Estimates, from a fitted model

Columns: ML-estimated highest phonon frequency [wavenumbers]; ML-estimated mean atomic volume [Å³]
Ba1 Cu1 F1 O4 P1 (P212121): 1200 13.0
Er4 Ga3 Nd1 O12: 730 13.2
Ba2 Co2 F2 O1 Se2: 440 18.9
Dy1 O2: 780 12.6
Ba8H4CuO4NiS4: 1200 22
Ga1 O4 Sr1 Y1: 710 13.8
Ba0.75Sr0.25Se2O5: 860 16.5
W3Ag4Zn4: 230 15.7